Learned estimates of DFT results for real and hypothetical materials.

When GaAlTeS (space group R3m, no. 160) is calculated with ML-r²SCAN and r²SCAN+rVV10, the reflectance in the transparent region below the gap is 0.200. We ran ML-r²SCAN and r²SCAN+rVV10 on CoHg2InSe4 (space group I-42m, no. 121) and found that its reflectance in the transparent region below the gap is 0.313. We ran ML-DFT-HSE06 on Zn2TeSe (space group R3m, no. 160) and found that its reflectance in the transparent region below the gap is 0.198. We ran ML-DFT-HSE06 on BaLaMgNbO6 (space group I-4) and found that its reflectance in the transparent region below the gap is 0.121. When Cs9Ca7H2F21 (space group Cmce, no. 64) is calculated with ML-DFT-r2SCAN, the reflectance in the transparent region below the gap is 0.0399. We ran ML-DFT-HSE06 on Cs5Li3Ag2Se5 (space group P-1, no. 2) and found that its reflectance in the transparent region below the gap is 0.122. We ran ML-DFT-HSE06 on Rb2Ca6Al3Ge3P13 (space group R-3, no. 148) and found that its reflectance in the transparent region below the gap is 0.213. When BaCa4Se5 (space group C2/m, no. 12) is calculated with ML-DFT-HSE06, the reflectance in the transparent region below the gap is 0.143.